# Neural-network predictions for materials that may not exist

formula, functional, remark, ideal work of separation [J/m2]
Ni (001) on a VSi2 (11−21) (C40 type) substrate, ML-r2SCAN+rVV10, this method failed a lab check, 4.5
Fe(110) on PbF2(110) (fluorite structure), ML-r2SCAN+rVV10, this method failed a lab check, 0.9
Pd(001) on C-ended Ti3AlC(001) (antiperovskite structure), ML-r2SCAN+rVV10, this method failed a lab check, 4.6
Ag (111) on a NaTaO3 (120) (orthorhombic perovskite type) substrate, ML-r2SCAN+rVV10, this method failed a lab check, 0.5
NiAl (110) on a MoC (10−11) (tungsten carbide type) substrate, ML-r2SCAN+rVV10, this method failed a lab check, 3.2
La (111) on a BaWO4 (101) (scheelite type) substrate, ML-r2SCAN+rVV10, this method failed a lab check, 0.9
CuPd (110) on a Ti-terminated CaTiO3 (010) (orthorhombic perovskite type) substrate, ML-r2SCAN+rVV10, this method failed a lab check, 1.3
Co (0001) on a TiSi2 (111) (C54 structure) substrate, ML-r2SCAN+rVV10, this method failed a lab check, 3.6
In (101) on a TiAl-terminated Ti3AlN (111) (antiperovskite type) substrate, ML-r2SCAN+rVV10, this method failed a lab check, 2.6
Ni (111) on a MoSi2 (101) (molybdenum disilicide type) substrate, ML-r2SCAN+rVV10, this method failed a lab check, 4.3
Fe (110) on a Ta3N5 (011) (pseudobrookite type) substrate, ML-r2SCAN+rVV10, this method failed a lab check, 2.4
Re(0001) on RuO2(100) (rutile structure), ML-r2SCAN+rVV10, this method failed a lab check, 3.4
Ir (001) on a TaC (110) (rock salt type) substrate, ML-r2SCAN+rVV10, this method failed a lab check, 5.5
CuAu (101) on a TiC (110) (rock salt type) substrate, ML-r2SCAN+rVV10, this method failed a lab check, 3.1
Ir (111) on a NiSi2 (111) (fluorite type) substrate, ML-r2SCAN+rVV10, this method failed a lab check, 4.0
Fe (110) on an IrO2 (101) (rutile type) substrate, ML-r2SCAN+rVV10, this method failed a lab check, 3.9
La(111) on HfGeO4(112) (scheelite structure), ML-r2SCAN+rVV10, this method failed a lab check, 2.9
Cd(0001) on ScPO4(100) (zircon structure), ML-r2SCAN+rVV10, this method failed a lab check, 0.4
Nb (110) on a LiF (110) (rock salt type) substrate, ML-r2SCAN+rVV10, this method failed a lab check, 0.7
RuAl(110) on Ti-ended Ti2AlN(0001) (211 MAX structure), ML-r2SCAN+rVV10, this method failed a lab check, 5.3
Pt3Sn(111) on Sr2TiO4(001) (K2NiF4 structure), ML-r2SCAN+rVV10, this method failed a lab check, 1.1
Rh (111) on a Zr-terminated CaZrO3 (010) (orthorhombic perovskite type) substrate, ML-r2SCAN+rVV10, this method failed a lab check, 1.7
Al3Sc (111) on a Mo-terminated MoC (0001) (tungsten carbide type) substrate, ML-r2SCAN+rVV10, this method failed a lab check, 3.8
Ca (001) on a C-terminated Ti3AlC (001) (antiperovskite type) substrate, ML-r2SCAN+rVV10, this method failed a lab check, 1.6